Formula; Symmetry; Case; Method; Remark; Result
Mo3Pd13 intermetallic; Amm2, orthorhombic; -; ML-DFT (r2SCAN); -; G 76 GPa
cubic CdS(110)/rhombohedral CsICl2(10-11) interface; -; -; ML-r2SCAN+rVV10 with HSE06 band edges; -; VBO (film − the substrate) 0.47 eV
Sb2Te3 monolayer/IrTe2; -; -; ML-r2SCAN+rVV10; -; work of adhesion W_adh for rigid separation 0.34 J m⁻²
Ba2SmCa2TaO8; P4/mmm, tetragonal; -; ML-DFT (r2SCAN); -; high-frequency dielectric constant 4.04
TaZn2PO6; Pnma; -; ML-DFT (r2SCAN); -; predicted VBM–CBM gap 3.13 eV
NaLi3(NO3)4; R32, rhombohedral; -; ML-DFT (r2SCAN); -; predicted VBM–CBM gap 3.50 eV
lutetium niobium oxide (LuNbO4); C2/c, monoclinic; (010) surface; an ML model of the study of adsorption in HSE06 (starting from r2SCAN+rVV10's structures); -; E_ads of CO (HSE06) -0.27 eV
cubic LuS(100)/hexagonal NdGa2(10-11) stack; -; -; ML-r2SCAN+rVV10; this method failed a lab check; work of separation W_sep 1.40 J m⁻²
AuIn6Bi2; P2/m; Bi migration by the interstitial mechanism, path: the easiest; ML-r2SCAN on a learned potential's paths; -; migration barrier 0.31 eV
AlAs0.125Sb0.875/Hg0.5Cd0.5Se heterostructure, pseudomorphic on InAs0.875P0.125(001); -; -; ML-HSE06 + SOC; this method failed a lab check; CBO (second layer − the first layer) -1.57 eV
Ca(BH4)2; Pbcn, orthorhombic; -; ML-DFT (r2SCAN); -; high-frequency dielectric constant 2.64
LaY3Al4 intermetallic; P4/mmm, tetragonal; -; ML-DFT (r2SCAN); -; bulk modulus 62 GPa